Zn2Mg4Ca (space group Cmmm, No. 65) by ML-r2SCAN → plasma frequency 6.6 eV
Mn3La on top of HfSiO4 by ML-r2SCAN (remark: a learned potential made the glass) → unrelaxed work of separation 2.0 J/m²
Re2Cr10B9 (space group Fddd, No. 70) by ML-r2SCAN → resistivity at 300 K 79 μΩ cm
bilayer SiAs2 by ML-r²SCAN+rVV10 (remark: this method failed a lab check) → work of separation 0.29 J/m²
Al0.8125Ga0.1875Sb/Hg0.125Mg0.875S0.5625Se0.4375 heterojunction on a (001) In0.25Al0.75As substrate by ML-HSE06 + SOC (remark: this method failed a lab check) → hole barrier from the first layer into the second 2.4 eV
6H-SiC (000-1) contacted by V3Sn by ML-r²SCAN with HSE06 band edges (remark: this method failed a lab check) → electron barrier 1.2 eV
OsMgCsH6 (space group Cm, No. 8) by ML-r2SCAN → hole mass 10 m_e
C20H16P14Cu (space group P-1) by ML-r²SCAN+rVV10 → mean electron mass 6 electron masses
ThCsSe2Cl (space group P2_1/m, No. 11) by ML-r²SCAN+rVV10 → mean electron mass 1.7 electron masses
Mn8LiN12(10-10) (space group P-6m2, No. 187) by ML-r2SCAN → work function 4.7 eV
PdBi2/ML MoTe2 contact by ML-r²SCAN+rVV10 → unrelaxed work of separation 0.3 J/m²
BeLuKF6 (space group Cmmm, No. 65) by ML-r2SCAN → static permittivity 7
GaYGePSe6 (space group P1, No. 1) by ML-r²SCAN+rVV10 → mean electron mass 1.0 electron masses
InP/Hg0.125Mg0.875S0.3125Se0.6875 heterojunction on a (001) InP substrate by ML-HSE06 + SOC (remark: this method failed a lab check) → hole barrier from the first layer into the second 1.0 eV
Ru3Ta on top of HfO2 by ML-r2SCAN (remark: a learned potential made the glass) → unrelaxed work of separation 2.4 J/m²
TlPrTe4 (space group P4/nbm) by ML-HSE06 (remark: 4f levels left out) → predicted band gap 0.6 eV
TcKRb2O4 (space group I-4, No. 82) by ML-r2SCAN → mean electron mass 3 electron masses
SnInPt(301) (space group P4/mbm, No. 127) by ML-RPBE → adsorption energy of C by RPBE 4.2 eV
Al0.4375Ga0.5625Sb/In0.25Ga0.75As0.3125Sb0.6875 heterojunction on a (001) GaSb substrate by ML-HSE06 + SOC (remark: this method failed a lab check) → hole barrier from the first layer into the second -0.1 eV
YMo2SbO9 (space group C2/c), P on O's site, in the growth that favours it most by ML-r²SCAN with HSE06 band edges (remark: further charges may be stable) → formation energy with Fermi level in mid gap 4.9 eV
amorphous Si55Zn45 oxide by ML-r²SCAN+rVV10 (remark: a learned potential made the glass) → formation energy -2.5 eV/atom
SiO2–B2O3–Ta2O5 glass (83.7 mol% SiO2, 11.6 mol% B2O3, 4.7 mol% Ta2O5) by ML-r²SCAN+rVV10 (remark: a learned potential made the glass) → Young's modulus 55 GPa
Ni7Cu2 (space group I4/mmm) by ML-HSE06 → predicted band gap 0.0 eV
La28Zn4Si7SnGe24 (space group R-3m) by ML-r2SCAN → bulk modulus 68 GPa